Compound  Symmetry  Functional  Remark  Ionization potential [eV]
cubic PrEuY₃AsO₁₀ (111)  Ia3̄, #206  ML-r2SCAN meta-GGA  4f levels left out  5.5
monoclinic calcium arsenide Ca₅As₈ (001)  C2/m, #12  ML-r2SCAN+rVV10  -  3.7
orthorhombic RbBeP₃O₉ (001)  P2₁2₁2₁, #19  ML-r2SCAN+rVV10  -  7.4
monoclinic mercury zinc sulfide Hg₅Zn₇S₁₂ (221̄)  C2, #5  ML-r2SCAN meta-GGA  -  6.1